amorphous Sb26As21Ge11Se42
functional: ML-r2SCAN meta-GGA
remark: a learned potential made the glass
dielectric constant κ (static): 18.9